Surrogate-model predictions

{"compound": "α-BeO", "system": "Y_Be-V_O pair", "method": "surrogate HSE06", "binding energy when E_F lies at mid-gap [eV]": 2.16}
{"compound": "rutile TiO2", "system": "substitutional La on the Ti sublattice next to a Ti_i interstitial", "method": "ML-predicted HSE06", "charge-conserving binding energy for La_Ti(-1) + Ti_i(0) → La_Ti–Ti_i(-1) [eV]": 0.26}